Surrogate-model predictions

Fm-3m Pt (111) deposited on R-3m GaGeTe (0001) by ML-r2SCAN+rVV10 (remark: this method failed a lab check: work of separation) -> work of separation 1.06 J/m²
P6₃/mmc Ti₂AlN (0001) deposited on Cmc2₁ Rb₂Se₃ (110) by ML-r2SCAN+rVV10 (remark: this method failed a lab check: work of separation) -> work of separation 2.32 J/m²
R-3m RbLaS2(0001) on P-3m1 MgCl2(0001) by ML-r2SCAN+rVV10 -> work of separation 0.14 J/m²
Pb (001)/YSi (111) (CrB type) interface by ML-r2SCAN+rVV10 (remark: this method has passed no lab check, and failed one on pairs that react) -> work of separation 1.15 J/m²
I4/mcm Zr₂Ni (101) deposited on Pnma YF₃ (010) by ML-r2SCAN+rVV10 (remark: this method failed a lab check: work of separation) -> work of separation 1 J/m²
P-31c Ti₆O (0001) deposited on P6₃/mmc VP (10-10) by ML-r2SCAN+rVV10 -> work of separation 4.35 J/m²
C2/m Ni3Sn4(100) on Pnma NdBO3(100) by ML-r2SCAN+rVV10 (remark: this method failed a lab check: work of separation) -> work of separation 1.3 J/m²
P-42₁c Pd₄S (110) deposited on C2/c Cu₆Sn₅ (001) by ML-r2SCAN+rVV10 -> work of separation 3.35 J/m²